ML-DFT (r2SCAN) gives tetragonal VSmO4 [I41/amd] (for T = 300 K) a lattice thermal diffusivity (D_lat) of 4.1 mm²/s. ML-r²SCAN shifted to the HSE06 gap gives Zn3As2TeO10 [P21/c] a direct absorption onset at α = 10 μm⁻¹ of 5.29 eV. ML-DFT (r2SCAN) predicts that Ta6Rh5 [P3112] has a 12 component of the elastic stiffness tensor in Voigt notation of 185 GPa. ML-DFT (r2SCAN) gives Lu2CuN [Cmcm] an energy of the lowest-lying plasmon of 13.7 eV. ML-DFT (r2SCAN) predicts that the La-Y-Cr compound LaY6Cr2 [C2/m] has a 66 component of the elastic stiffness tensor in Voigt notation of 25.5 GPa. ML-DFT (r2SCAN) gives SeO3 [R-3c] a largest phonon DOS gap of 58 cm^-1. ML-r²SCAN+U gives Co3Ta4BO16 [C2] (for T = 300 K) a median group velocity of heat-carrying phonons of 3.10 km/s. ML-r²SCAN+U gives WGeIrO6 [P42nm] a Poisson's ratio ν of 0.310. ML-r²SCAN+rVV10 with HSE06 band edges predicts that the tetragonal Mg2NF(001)/cubic ZnGa2O4(110) heterojunction has an Ec(film) - Ec(substrate) of 1.33 eV. ML-r²SCAN+rVV10 gives InAg2SbSe4 [I-4] an effective mass of electrons along the crystallographic c axis of 0.62 m_e. ML-DFT (r2SCAN) gives the Ti-Ag-Ga compound TiAgGa2 [P4/mmm] (remark: probably metallic, and in good metals electrons carry most of the heat) a minimum phonon thermal conductivity of 0.89 W/m-K. ML-DFT (r2SCAN) predicts that the Fe-Pt-Ga compound FePt2Ga2 [C2/m] has a largest site-resolved magnetic moment of 3.18 Bohr magnetons. ML-r²SCAN+rVV10 predicts that RuSb [Fm-3m] has an imaginary part of the interband dielectric function at 3 eV of 11.8. ML-DFT (r2SCAN) predicts that the sodium copper aluminum sulfide NaCuAl2S4 [Pmn21] has a Young's modulus of elasticity of 64 GPa. ML-DFT (r2SCAN) predicts that the tantalum boride Ta3B4 [Immm] has a volume of 10.3 Å³/atom. ML-r²SCAN shifted to the HSE06 gap predicts that PbCdO2 [R-3m] has a RI at 589 nm (polarization ⊥ c) of 2.69. ML-DFT (r2SCAN) gives the Mg-Zr-Ga-Pd compound Mg18ZrGaPd12 [P-6m2] an imaginary part of the dielectric function at 633 nm of 12.8. ML-r²SCAN+rVV10 gives the barium rhodium oxide BaRhO2 [Cmcm] a product of electrical resistivity ρ and carrier mean free path λ of 36.8 ×10⁻¹⁶ Ω m². ML-r²SCAN + SOC gives the lanthanum niobium oxide LaNb3O9 [P21/m] a conduction band spin splitting parameter αc of 0.0000 eV Å. ML-DFT (r2SCAN) predicts that the yttrium ruthenium aluminum carbide YRu2AlC [Cmcm] has a largest site-resolved magnetic moment of 0.173 Bohr magnetons. ML-DFT (r2SCAN) gives ZrSbH [C2/m] a mass density of 6.96 g/cm^3. ML-DFT (r2SCAN) gives the Y-La-Ga compound YLa2Ga4 [C2/c] a ħω_p (intraband, unscreened) of 2.19 eV. ML-hybrid DFT (HSE06) gives Cl2H8Se2O8 [P21/c] an estimated SOC-corrected band gap of 5.39 eV. ML-DFT (r2SCAN) predicts that the gadolinium neptunium nitride Gd2NpN4 [I212121] has a maximum TSM electromechanical coupling k² of 0.9 %. ML-DFT (r2SCAN) predicts that Ni4InSb [P-62m] has an energy advantage of parallel spin alignment over the best alternative arrangement of 0 meV per magnetic atom. ML-r²SCAN shifted to the HSE06 gap + SOC gives CaMgPa4Cu6O18 [P21/c] a birefringence at 589 nm of 0.170. ML-DFT (r2SCAN) predicts that VMgTeO6 [P312] has a mass density of 5.01 g/cm^3. ML-DFT (r2SCAN) predicts that the vanadium zinc nickel oxide V2Zn2Ni2O9 [I422] (for T = 300 K) has an upper cut-off frequency enclosing 90% of the integrated spectral thermal conductivity κ(ω) of 135 cm^-1. ML-DFT (r2SCAN) predicts that the Ir-Rh-In compound IrRh2In2 [Cmcm] has a largest site-resolved magnetic moment of 0.338 Bohr magnetons. ML-r²SCAN+rVV10 predicts that C13H14CuN4O2Te [P-1] has a hole DOS effective mass of 9.1 m_e. ML-DFT (r2SCAN) gives Y4Al3Co2SiAu6 [Im-3] a mean imaginary dielectric constant ε₂ due to interband transitions at wavelengths of 800 to 2500 nm of 35.9. ML-r²SCAN+U predicts that the barium chromium iridium oxide Ba6Cr2IrO12 [P21/c] (for T = 300 K) has a lattice thermal diffusivity (D_lat) of 1.09 mm²/s.